Q: What does ML-DFT-r2SCAN give for rhombohedral Tl3MoO3H3 (space group #146)?
A: The heat of formation is -0.93 eV atom⁻¹.

Q: What does ML-DFT-r2SCAN give for rhombohedral thallium scandium oxide TlScO3 (space group #161) (remark: without LO-TO splitting)?
A: The highest phonon wavenumber at q = 0 (without LO–TO splitting) is 617 cm⁻¹.